| Crystal | Space group | Case | Method | Remark | Result |
|---|---|---|---|---|---|
| ZrBaO₃ | Pm3̄m | N_O, in the growth that favours it most | ML-r²SCAN with HSE06 band edges | further charges may be stable | E_f(q = +1, EF = E_VBM) 0.41 eV |
| PdKAsSe₄ | I4/mcm | - | ML-r²SCAN+rVV10 | - | density of states effective mass of holes 2.99 mₑ |
| ThH₂F₆ | Fdd2 | - | ML-r²SCAN+rVV10 shifted to the HSE06 gap | - | long-wavelength refractive index 1.463 |
| TiPuO4 | P21/c | - | ML-r²SCAN+U+rVV10 shifted to the HSE06 gap | - | estimated blueshift of the absorption onset from the bandgap 0.152 eV |
| VRb₄F₆ | R3̄c | - | ML-r²SCAN+U | - | splitting between the top valence band and the next same-spin band 0.000 eV |
| LuSc₂ | C2/m | (001) face | ML-r2SCAN meta-GGA | - | azimuthally averaged tensile surface stress 0.73 N/m |
| In₂CdGeO₆ | R3 | - | ML-r2SCAN meta-GGA | - | band strength A of the most intense IR absorption 2193 km/mol |
| TiHfS₄ | P4̄m2 | - | ML-r2SCAN meta-GGA | - | estimated derivative of the smallest direct gap with respect to ln V 2.35 eV |